The following values are all machine-learning estimates of the named functional's results, rather than calculations or measurements. Some random noise has been added.

System: the Cu(001)/W$_2$C(111) interface after the addition of 3/4 ML of hydrogen (remark: not checked against measurements); functional: ML-predicted r2SCAN meta-GGA; relaxed adhesion energy (work per area to split the interface, minimized over which surface keeps the impurity): about 1.8 J/m^2.
For indium on the Ge sublattice located at the Ge(110)/HfSi$_2$ boundary (remark: an idealized interface), the ML-predicted r2SCAN meta-GGA segregation energy (energy change on moving the dopant from inside the semiconductor to its most stable interface site) is -0.7 eV.
For a system consisting of a film of Mo(110) on Sr-terminated SrZrO$_3$(101) with 1.0e15 atoms/cm² of chromium at the interface (remark: this method failed a lab check: a work of adhesion's change between two substrates), the ML-predicted r2SCAN+rVV10 interfacial work of separation (both surfaces relaxed, impurity retained by the one that binds it more strongly) is about 1.9 J/m^2.
The ML-predicted r2SCAN meta-GGA functional places the segregation energy (energy change on moving the dopant from inside the semiconductor to its most stable interface site) for a single arsenic atom replacing Si at the Si(100) face beneath a layer of RhSi (remark: an idealized interface) at -0.8 eV.
If ML-predicted HSE06 hybrid DFT is used for a pair made of an Au atom occupying a Ge lattice site and an Y atom occupying a Ge lattice site in zinc-blende SiGe (F-43m, no. 216, an ordered alloy), the resulting binding energy (positive if they attract) (between neutral defects) is 0.8 eV.
With ML-predicted r2SCAN+rVV10, the relaxed work of separation (impurity left on the energetically preferred surface) for Ta(110) in contact with TiB(101) across an interface containing boron at 1 monolayer coverage (remark: this method has passed no lab check, and failed one on pairs that react) is 5.1 J/m^2.
This section concerns the Clᵢ-P_Y associate in C-type Y₂O₃, whose binding energy (positive if they attract) (between neutral defects) in ML-predicted HSE06 hybrid DFT is 4.9 eV.
We consider Sb(0001)/β-gallia-type Al$_2$O$_3$(100) with a sheet density of 2.0e14 chlorine atoms per cm² between film and substrate (remark: this method failed a lab check: a work of adhesion's change between two substrates), for which the ML-predicted r2SCAN+rVV10 interfacial work of separation (both surfaces relaxed, impurity retained by the one that binds it more strongly) is about 0.4 J/m^2.
For the (Mn_{i} + Mn_{i}) complex in B4 ZnO, the binding energy (positive means attraction) for neutral defects at the ML-predicted HSE06 hybrid DFT level of theory is 2.2 eV.
The predicted pair binding energy (energy cost of separating the pair) for neutral pair from neutral constituents for interstitial Pt next to interstitial Zr in rutile GeO2 (P42/mnm), using ML-predicted HSE06 hybrid DFT, is about 1.1 eV.
